Estimates from a network trained on simulations for materials that may not exist:

CaNiRuGe2 (I-4m2) was studied in ML-DFT (r2SCAN), where its shear modulus equals 64 GPa. K in Ti at 700 K was studied in ML-DFT (r2SCAN), where its grain boundary segregation free energy equals -0.50 eV. the In₂S₃(001)/cubic LaAlO₃(110) heterointerface was studied in ML-r²SCAN+rVV10 with HSE06 band edges, where its valence-band offset (film minus the substrate) equals 1.23 eV. Within ML-r²SCAN+rVV10, Hf₄Zr₃Ni₆S₂₀ (hafnium zirconium nickel sulfide) (Pcca) is found to have a conduction-band effective mass of 1.04 m0. Within ML-DFT (r2SCAN), a-SiO₂/a-HfO₂ (oxide layer: 75% La + 25% Th) (remark: a learned potential made the glass; this method failed a lab check; the HfO2 is largely crystalline) is found to have a threshold voltage shift of -0.577 V. Na₁₅Pd₂Ir₁₅S₃₂ (sodium palladium iridium sulfide) (P2) was studied in ML-r²SCANh, where its formation enthalpy equals -0.86 eV per atom. Within ML-r²SCAN+rVV10, MoSSe monolayer (S side down) on a ZrC(100) electrode is found to have a rigid work of separation of 0.64 J/m2. amorphous Ga16S84 was studied in ML-hybrid DFT (HSE06) (remark: a learned potential made the glass), where its estimated energy gap excluding band tails equals 2.40 eV. Within ML-DFT (r2SCAN), Ca₄BF (Imma) is found to have a resistivity ρ at 300 K of 24.5 μΩ·cm. Within ML-r²SCAN+rVV10 with HSE06 band edges, SnS₂ monolayer on a Cu(100) electrode (remark: this method failed a lab check) is found to have a ΦBn of 0.47 eV. As-Se glass (36 at.% Se, balance As) was studied in an ML model of a learned potential, where its dens. equals 4.35 g/cc. AuSnSe₂ (gold tin selenide) (R3̄m) was studied in ML-GW (G₀W₀@HSE06), where its estimated energy gap equals 0.17 eV. Tl(0001) on Sn-ended Ti2SnC(0001) (211 MAX structure) was studied in ML-r²SCAN+rVV10 (remark: this method failed a lab check), where its interfacial cleavage energy equals 1.18 J/m2. Within ML-r²SCAN+rVV10 with HSE06 band edges, NdPt₂(110) on Si(111) (remark: this method failed a lab check; 4f levels left out) is found to have a ΦBn of 0.59 eV. Within an ML model of a learned potential, SiAlScON glass (23.8 at.% Si, 8.3 at.% Al, 5.7 at.% Sc, 49.8 at.% O and 12.5 at.% N) is found to have a dens. of 2.72 g/cc. Within ML-r²SCAN with HSE06 band edges, VNi2Ga on AlN(000-1) (remark: this method failed a lab check) is found to have a ΦBn of 2.75 eV. Within ML-r²SCAN+U, CsBaBiF₆ (cesium barium bismuth fluoride) (P6₃) is found to have a shear modulus of 16.6 GPa. CrSbSiO₆ (Cmmm) was studied in ML-r²SCAN+U, where its bulk modulus equals 252 GPa. SrLuSi4N7 (P4bm) was studied in ML-DFT (r2SCAN), where its formation enthalpy equals -1.48 eV per atom. Within an ML model of the study of a defect (r²SCAN, against HSE06's band edges), the Pᵢ defect in Hf₃GeO₈ (I4̄2m) (remark: further charges may be stable) is found to have a defect formation energy (DFE) with EF at the center of the band gap, under defect-favoring growth conditions of 6.32 eV. Within ML-DFT (r2SCAN), LaCoGe3 (I4mm) is found to have a resistivity ρ at 300 K of 26.1 μΩ·cm. Within ML-DFT (r2SCAN), CsIrC₃F₁₈ (Pbcm) is found to have an estimated energy gap of 0.83 eV. Within ML-DFT (r2SCAN), amorphous Ta62Al20Si18 oxide (remark: a learned potential made the glass) is found to have an estimated band gap including tail states of 3.70 eV. a BaₓSr₁₋ₓTiO₃ (x = 0.5)/KNbO₃ heterostructure on LaLu₀.₇₅Y₀.₂₅O₃(001) was studied in an ML model of a dielectric-dependent hybrid with spin–orbit coupling (remark: this method failed a lab check), where its valence-band offset (first layer minus the second layer) equals 0.13 eV.